Estimates for ideal, clean interfaces

[ML-r2SCAN+rVV10] hexagonal Ti2InN(10-10)/face-centered cubic Au(110): work of separation W_sep = 2.1 J/m2
[ML-r2SCAN+rVV10] WC-type ZrTe(11-20)/body-centered cubic Mo(100): work of separation W_sep = 3.1 J/m2
[ML-r2SCAN+rVV10] α-GaGeTe(0001)/InSe(0001) (P6_3/mmc): work of separation W_sep = 0.3 J/m2
[ML-r2SCAN+rVV10] cubic TiRu(100)/orthorhombic FeAl3Si2(001): work of separation W_sep = 5.4 J/m2
[ML-r2SCAN+rVV10] orthorhombic LaRh(111)/hexagonal Ho(0001): work of separation W_sep = 2.3 J/m2
[ML-r2SCAN+rVV10] P63/mmc Ho(0001) on Cmce BaSiN2(010) (remark: this method failed a lab check: work of separation): work of separation W_sep = 1 J/m2
[ML-r2SCAN+rVV10] P-6m2 WC(10-10) on F-43m InSb(100) (remark: this method failed a lab check: work of separation): work of separation W_sep = 1.9 J/m2
[ML-r2SCAN+rVV10] orthorhombic KAuO2(001)/cubic Rb2PtCl6(111): work of separation W_sep = 0.4 J/m2
[ML-r2SCAN+rVV10] SiC(110) (F-43m)/cubic CaSe(100): work of separation W_sep = 0.6 J/m2
[ML-r2SCAN+rVV10] hexagonal Nb2AlC(0001)/orthorhombic Ru5Si3(110): work of separation W_sep = 5.3 J/m2
[ML-r2SCAN+rVV10] GdFeO3-type SrRuO3(010)/body-centered cubic Nb(110): work of separation W_sep = 5.4 J/m2
[ML-r2SCAN+rVV10] cubic InAs(100)/tetragonal BiOF(001): work of separation W_sep = 0.4 J/m2
[ML-r2SCAN+rVV10] B2 NdZn(100)/tetragonal NbPd3(101): work of separation W_sep = 3.6 J/m2
[ML-r2SCAN+rVV10] orthorhombic ZrGe2(010)/3C-Ag(100): work of separation W_sep = 2.2 J/m2
[ML-r2SCAN+rVV10] α-Ga(001)/monoclinic La2SiO5(100) (remark: this method failed a lab check: work of separation): work of separation W_sep = 0.8 J/m2
[ML-r2SCAN+rVV10] tetragonal NbAs(101)/4H SiC(10-10) (remark: this method failed a lab check: work of separation): work of separation W_sep = 2.7 J/m2